Estimated by a model fitted to DFT

P63/mmc Tm(10-11) on R-3m CsICl2(10-11) by estimated r²SCAN+rVV10 (remark: this method failed a lab check: work of separation) => work of separation 2.8 J/m²